Estimated by a model fitted to DFT

When a film of Zr9S2(001) on HfH2(112) is calculated with estimated r2SCAN+rVV10, the W_sep is 2.84 J/m2.